## Ga6Bi3As2Pt (space group P3)
ML-DFT-r2SCAN results
lowest plasma frequency: 1.82 eV

## orthorhombic HfTi2Sb (space group Ama2, orthorhombic)
ML-DFT-r2SCAN results
lowest plasma frequency: 2.26 eV

## Ag2Ni3Si4 (space group Cmce)
ML-DFT-r2SCAN results
lowest plasma frequency: 3.07 eV

## orthorhombic Ga3CoScY2Ge2 (space group Amm2, orthorhombic)
ML-DFT-r2SCAN results
lowest plasma frequency: 2.42 eV